## TaTi5CoW [C2/m]
ML-r²SCAN results
√⟨v_F²⟩: 2.13 ×10⁵ m/s

## PdNi12Sr6 [Im-3]
ML-r²SCAN results
√⟨v_F²⟩: 2.05 ×10⁵ m/s

## YTi2Sn [Cmcm]
ML-r²SCAN results
√⟨v_F²⟩: 2.64 ×10⁵ m/s

## Ir3Ga [Fm-3m]
ML-r²SCAN results
√⟨v_F²⟩: 4.51 ×10⁵ m/s

## LiPtRh2 [Fm-3m]
ML-r²SCAN results
√⟨v_F²⟩: 5.14 ×10⁵ m/s

## Ni2InSe2S [Cc]
ML-r²SCAN results
√⟨v_F²⟩: 1.43 ×10⁵ m/s

## NaV3Br8 [R-3m]
ML-r2SCAN+U+rVV10 results
√⟨v_F²⟩: 0.749 ×10⁵ m/s

## Ta3Ti3Mn4Zn6Cu2Ir6 [R-3m]
ML-r²SCAN results
√⟨v_F²⟩: 2.20 ×10⁵ m/s

## Mo3O7F2 [Ama2]
ML-r²SCAN results
√⟨v_F²⟩: 5.52 ×10⁵ m/s

## P4BiSn3 [F-43m]
ML-r²SCAN results
√⟨v_F²⟩: 8.7 ×10⁵ m/s

## Si2RhIr3 [Cmmm]
ML-r²SCAN results
√⟨v_F²⟩: 5.06 ×10⁵ m/s

## La2FeNiSi2 [P4/nmm]
ML-r²SCAN results
√⟨v_F²⟩: 2.26 ×10⁵ m/s

## MnSc4 [C2/m]
ML-r²SCAN results
√⟨v_F²⟩: 1.79 ×10⁵ m/s

## ScMn2Fe6Pd17 [P1]
ML-r²SCAN results
√⟨v_F²⟩: 3.59 ×10⁵ m/s

## La2RuMn3Al4 [P-4m2]
ML-r²SCAN results
√⟨v_F²⟩: 2.44 ×10⁵ m/s

## MgSc2Zr3N6 [C2/m]
ML-r²SCAN results
√⟨v_F²⟩: 7.73 ×10⁵ m/s

## YNb6Fe8Sn [P-3]
ML-r²SCAN results
√⟨v_F²⟩: 1.76 ×10⁵ m/s

## Ti4AuBN2 [P-6m2]
ML-r²SCAN results
√⟨v_F²⟩: 3.16 ×10⁵ m/s

## LaCa2InGe [P4/nmm]
ML-r²SCAN results
√⟨v_F²⟩: 4.51 ×10⁵ m/s

## LaTeAl4 [Cmcm]
ML-r²SCAN results
√⟨v_F²⟩: 6.05 ×10⁵ m/s

## Mn2Ru3Ga [Cmmm]
ML-r²SCAN results
√⟨v_F²⟩: 3.38 ×10⁵ m/s

## Pu2Cr3Ni10Se20 [C2/m]
ML-r²SCAN results
√⟨v_F²⟩: 1.82 ×10⁵ m/s

## CaLaRh2Al [Imm2]
ML-r²SCAN results
√⟨v_F²⟩: 4.76 ×10⁵ m/s

## NaMg2Tl [P-1]
ML-r²SCAN results
√⟨v_F²⟩: 6.22 ×10⁵ m/s